Estimated by a model fitted to DFT

cubic TiIr₃(100) grown on hexagonal Zr₅Si₃(101̄0)
functional: ML-estimated r2SCAN+rVV10
work of separation: 5.9 J m-2

hexagonal FeSn(0001) grown on tetragonal Sn(101)
functional: ML-estimated r2SCAN+rVV10
work of separation: 2.2 J m-2

hexagonal SrAg₅(101̄0) grown on cubic CoO(100)
functional: ML-estimated r2SCAN+rVV10
remark: this method failed a lab check: work of separation
work of separation: 0.9 J m-2

CuZn(110) on V-ended V3Si(111) (A15 structure)
functional: ML-estimated r2SCAN+rVV10
remark: this method has passed no lab check, and failed one on pairs that react
work of separation: 3.6 J m-2

P63/mmc Re(0001) on R-3m MoB2(10-11)
functional: ML-estimated r2SCAN+rVV10
work of separation: 5.2 J m-2

P63/mmc Lu(10-10) on F-43m AgI(110)
functional: ML-estimated r2SCAN+rVV10
remark: this method failed a lab check: work of separation
work of separation: 1.9 J m-2

trigonal CaCd₂P₂(101̄1) grown on orthorhombic K₂Se₃(110)
functional: ML-estimated r2SCAN+rVV10
work of separation: 0.6 J m-2

K(110) on LaScO3(001) (orthorhombic perovskite structure)
functional: ML-estimated r2SCAN+rVV10
remark: this method failed a lab check: a work of adhesion's change between two substrates
work of separation: 0.5 J m-2